Estimated by a model fitted to DFT

We ran surrogate r2SCAN+rVV10 on Hf2Si (001)/TiC (100) and found that its ideal work of separation is 3.53 J/m2.
When the C-terminated Ti3AlC (111)/Pt (001) interface is calculated with surrogate r2SCAN+rVV10 (remark: this method has passed no lab check, and failed one on pairs that react), the ideal work of separation is 5.54 J/m2.
We ran surrogate r2SCAN+rVV10 on Im-3m Fe(110) on P-6m2 NbN(10-11) and found that its ideal work of separation is 3.99 J/m2.
We ran surrogate r2SCAN+rVV10 on I4/mmm In(101) on Fddd TiSi2(010) and found that its ideal work of separation is 1.51 J/m2.
We ran surrogate r2SCAN+rVV10 on the WSi-terminated W5Si3 (110)/Al (001) interface (remark: this method has passed no lab check, and failed one on pairs that react) and found that its ideal work of separation is 3.68 J/m2.
We ran surrogate r2SCAN+rVV10 on NbRu (101)/CuMnAs (100) and found that its ideal work of separation is 3.37 J/m2.
When Ag(001) on PbWO4(101) (scheelite structure) is calculated with surrogate r2SCAN+rVV10 (remark: this method failed a lab check: a work of adhesion's change between two substrates), the ideal work of separation is 0.6 J/m2.
When NbAs (101)/β-W (111) is calculated with surrogate r2SCAN+rVV10, the ideal work of separation is 4.65 J/m2.
When Ag3Sn (001)/WSi2 (101) is calculated with surrogate r2SCAN+rVV10, the ideal work of separation is 1.88 J/m2.
We ran surrogate r2SCAN+rVV10 on CoGa (110)/CuAl (001) and found that its ideal work of separation is 2.78 J/m2.
We ran surrogate r2SCAN+rVV10 on P63/m Nb3S4(11-20) on Fm-3m TmN(100) (remark: this method failed a lab check: work of separation) and found that its ideal work of separation is 1.1 J/m2.
When ScPt (110)/VN (100) is calculated with surrogate r2SCAN+rVV10, the ideal work of separation is 2.08 J/m2.
When F-43m SiC(110) on P-43m Cu3VS4(110) is calculated with surrogate r2SCAN+rVV10, the ideal work of separation is 1.38 J/m2.
We ran surrogate r2SCAN+rVV10 on Mn3Ga (001)/OsAs2 (010) (remark: this method failed a lab check: work of separation) and found that its ideal work of separation is 3.01 J/m2.
We ran surrogate r2SCAN+rVV10 on FeRh (100)/Cu (110) and found that its ideal work of separation is 3.53 J/m2.
We ran surrogate r2SCAN+rVV10 on Pm-3m YPd3(100) on Fm-3m Co2MnSi(111) and found that its ideal work of separation is 3.73 J/m2.
When Pm-3m NdCd(110) on P63/mmc Hf(0001) is calculated with surrogate r2SCAN+rVV10, the ideal work of separation is 2.62 J/m2.
When NiAs (10-10)/B6P (10-11) is calculated with surrogate r2SCAN+rVV10 (remark: this method failed a lab check: work of separation), the ideal work of separation is 2.61 J/m2.
We ran surrogate r2SCAN+rVV10 on IrGe4 (0001)/Er (0001) and found that its ideal work of separation is 3.69 J/m2.
When SrPd2 (100)/WC (10-10) is calculated with surrogate r2SCAN+rVV10, the ideal work of separation is 3 J/m2.
We ran surrogate r2SCAN+rVV10 on Pd3S (001)/NdGaO3 (100) (remark: this method failed a lab check: work of separation) and found that its ideal work of separation is 1.49 J/m2.
When Pm-3m TbHg(111) on P-3m1 HfTe2(0001) is calculated with surrogate r2SCAN+rVV10, the ideal work of separation is 1.49 J/m2.
We ran surrogate r2SCAN+rVV10 on Rb2PtS2 (011)/SrMg2N2 (10-11) and found that its ideal work of separation is 0.48 J/m2.
When InP (111)A/BaSe3 (100) is calculated with surrogate r2SCAN+rVV10, the ideal work of separation is 1.1 J/m2.